Estimates, from a fitted model

# ML-estimated band gap [eV]; ML-estimated enthalpy of formation from the elements [eV atom⁻¹]; ML-estimated thermal conductivity λ [W/(m K)]; ML-estimated bulk modulus [GPa]
Ba0.5Sr0.5In2Te4 1.33 -0.87 0.49 24.1
KAg2PSe4 2.15 -0.45 0.44 34.2
GdBrCl0.06O0.94 5.50 -3.22 2.2 53
I3Rb 1.69 -0.86 0.46 6.3
Br2Eu 3.53 -2.38 1.0 28.8
Te0.2Se0.8O2 3.71 -0.87 1.3 35.2
H7B3.5Cl2C5N1.5O 4.50 -0.46 2.7 12.2
Bi1.85La0.15O3 3.01 -1.43 1.0 65
Ag2Eu0.05Ti5.95O13 2.65 -2.82 2.1 148
NaZr0.54S1.46O6 5.65 -2.15 2.5 40.9
CdKSb 0.33 -0.46 1.6 25.2
Ca2O5Tm 4.64 -3.01 2.7 112
Al2NiSe4 1.32 -0.88 4.0 39.3
AgBCs2I9Y 3.08 -1.11 0.28 10.8
GeLi2O6Sb2 3.84 -1.85 2.1 44.3
MoO7WZn2 2.51 -2.02 2.4 152